Note: every value here is a machine-learned estimate of the named method's result; none was calculated or measured. Some random noise has been added.

Note that the estimated r2SCAN segregation energy (energy change on moving the dopant from inside the semiconductor to its most stable interface site) for the Mn_i defect located at the silicon(100)/gold (fcc) boundary (remark: an idealized interface) is about -1.09 eV.
What does estimated r2SCAN give for the interface segregation energy (referenced to the dopant inside the semiconductor, negative if the best interface site attracts it) of Te occupying one Si site in the interfacial region of calcium/SiGe(110) (remark: an idealized interface)? about -2.5 eV.
The table lists the estimated r2SCAN relaxed interfacial work of separation for a layer of lanthanum(001) on a substrate of Hf-terminated orthorhombic perovskite-type strontium hafnate (101) with C at a coverage of 1.56 ML sandwiched between them (remark: not checked against measurements) as 0.17 J/m2.
In the estimated r2SCAN description of the HfGe (FeB type)/silicon(110) interface with the B interstitial (remark: an idealized interface), the segregation energy per dopant atom is about -3.2 eV.
Estimated r2SCAN | a layer of niobium(110) on a substrate of zirconia(101) (tetragonal zirconia type) with B impurities at 1.3e15 cm⁻² sandwiched between them (remark: not checked against measurements) | relaxed separation work | 1.3 J/m2
The estimated r2SCAN value of the segregation energy (negative when the best interface site is more stable than a site inside the semiconductor) for B occupying one Si site at the buried interface of ytterbium-covered silicon(111) (remark: an idealized interface) is -0.44 eV.
This section concerns Cr on Ge's site next to interstitial Mn in zinc-blende SiGe (F-43m, an ordered alloy), whose binding energy (positive if they attract) (between neutral defects) in estimated HSE06 is 2.6 eV.
The interface segregation energy that estimated r2SCAN assigns to an extra Cl atom between lattice sites at the germanium(100) face beneath a layer of a-La0.6Al0.4O1.5 (remark: an idealized interface; a learned potential made the glass) is -3.36 eV.
Method: estimated r2SCAN; property: segregation energy; structure: the As-on-Si substitution at the buried interface of tantalum monoboride-covered SiGe(110) (remark: an idealized interface); value: -0.8 eV.
For reference, the estimated r2SCAN segregation energy (best interface site versus semiconductor bulk, negative values favour pile-up) for interstitial H where BaGe6 (relaxed from COD 4341768) meets silicon(110) (remark: an idealized interface) is -0.6 eV.
